# Machine-learning estimates (not first-principles results)

formula & theory & remark & work of separation [J/m²] \\
\hline
ZnIn$_{2}$Te$_{4}$(100)/B$_{6}$P(10-11) & ML-r2SCAN+rVV10 & this method failed a lab check & 1.56 \\